These calculated values have been blurred a little, so none is exact

bulk 2H-MoS2, Nb_Mo-H_i pair / approximate HSE06 / binding energy (positive if they attract) (Fermi level at the conduction band's bottom) -0.18 eV
wurtzite AlN, H at an interstitial site immediately neighbouring Ga on the Al sublattice / approximate HSE06 / ε(+1/-1) measured down from the conduction band edge 1.95 eV
diamond cubic Si, single C atom replacing Si next to Ge at a site normally held by Si / approximate HSE06 / binding energy of the 0 complex 0 eV
β-Si3N4, Mg substituting for Si and the Si_N substitutional defect on neighbouring sites / approximate HSE06 / complex binding energy, Mg_Si(0) + Si_N(+2) + h⁺ → Mg_Si–Si_N(+3) 9.21 eV
h-BN in P63/mmc, N_B-V_B pair / approximate HSE06 (remark: v_B can rearrange into a lower defect) / binding energy (positive if they attract) (between neutral defects) 3.22 eV
wurtzite GaN, Be occupying one Ga site and a single In atom replacing Ga on neighbouring sites / approximate HSE06 / charge-conserving binding energy for Be_Ga(0) + In_Ga(0) → Be_Ga–In_Ga(0) -0.11 eV
baddeleyite-type HfO2, Mg_Hf-Cu_i complex / approximate HSE06 / binding energy for Mg_Hf(-2) + Cu_i(+1) → Mg_Hf–Cu_i(-1) 1.55 eV
β-Ga2O3 in C2/m, aluminum in place of one gallium atom next to an aluminum atom occupying a gallium site / approximate HSE06 / binding energy with pair and constituents neutral -0.57 eV
rutile SnO2, In at a site normally held by Sn in the first coordination shell of a vacancy on the O sublattice / approximate HSE06 / neutral-state association energy 2.72 eV
monoclinic ZrO2, interstitial F next to interstitial H / approximate HSE06 (remark: F_i–H_i can rearrange into a lower defect; the host may rearrange around F_i(0); F_i can rearrange into a lower defect) / binding energy associated with F_i(0) + H_i(+1) → F_i–H_i(+1) -0.1 eV
zinc-blende ZnSe, nearest-neighbour configuration of In substituting for Zn and the N_Se substitutional defect / approximate HSE06 / Fermi-level-dependent binding energy at mid-gap 0.8 eV
bixbyite In2O3, single Mg atom replacing In paired with F occupying one O site at nearest-neighbour distance / approximate HSE06 / binding energy, neutral complex from neutral partners 3.12 eV
zinc-blende InP in F-43m, nearest-neighbour pair of one C atom in place of a host P atom and the O-on-P substitution / approximate HSE06 / pair binding energy at total charge 0 0.47 eV
alpha-Al2O3, C replacing an O atom next to a Ge_Al substitution / approximate HSE06 (remark: C_O–Ge_Al(+7) can rearrange into a lower defect; C_O–Ge_Al(+7) is lower with its parts further apart; C_O–Ge_Al(+7) may not be converged; C_O–Ge_Al(+5) may not be converged; the host may rearrange around C_O–Ge_Al(+7)) / E(+7/+5) − E_VBM 0.6 eV
SiGe, ordered as zinc blende (the real alloy is random), C_Si-Sn_Ge complex / approximate HSE06 (remark: C_Si–Sn_Ge(0) can rearrange into a lower defect; C_Si(0) can rearrange into a lower defect; Sn_Ge(0) can rearrange into a lower defect) / equilibrium binding energy at the valence band's top 0.49 eV
wurtzite ZnO, Al_Zn substitutional defect adjacent to Li substituting for Zn / approximate HSE06 (remark: a level of Li_Zn(0) may be missing; Li_Zn probably holds its hole too weakly here) / binding energy in the neutral charge state 3.43 eV
diamond-cubic Ge in Fd-3m, Sn_Ge-H_i pair / approximate HSE06 / +1/-1 thermodynamic level (from VBM) 0.29 eV
hafnon, HfSiO4, La_Hf-Ti_Hf complex / approximate HSE06 / transition level above valence band (-1/-2) 4.06 eV
crystalline InGaZnO4, with Ga and Zn ordered in rows, first-neighbour pair formed by Si substituting for Ga and one Sn atom in place of a host Ga atom / approximate HSE06 (remark: at or just beyond a band edge in HSE06) / location of ε(+2/0) above the valence band edge 2.9 eV
quartz-type GeO2, +3 state of F on O moving with a neighbouring V_O / approximate r2SCAN (remark: The guest and the vacancy have formal charges of one sign, so they may repel, and be kept together only by the definition; In r2SCAN a form with the empty site further from the guest, or the host further rearranged, lies up to 0.2 eV below the lowest compact form) / rate-limiting migration barrier (along [0 0 1]) 2.13 eV
Sc2O3 in Ia-3, interstitial H diffusion, bixbyite, charge +1 / approximate r2SCAN / hopping barrier for long-range diffusion (in all three dimensions) 0.99 eV
4H-SiC in P63mc, F on C's site next to interstitial F / approximate HSE06 / location of ε(+2/+1) above the valence band edge 2.09 eV
Hf0.5Zr0.5O2 in hafnia's polar orthorhombic form, with Hf and Zr in alternate (001) planes, nearest-neighbor pair of substitutional yttrium on the hafnium sublattice and magnesium substituting for hafnium / approximate HSE06 (remark: Mg_Hf–Y_Hf(-3) can rearrange into a lower defect; Mg_Hf–Y_Hf can rearrange into a lower defect) / (-1/-3) level measured from the valence band maximum 2.19 eV
MgO in Fm-3m, N_O-Sc_Mg pair / approximate HSE06 / charge-neutral pair binding energy 4.96 eV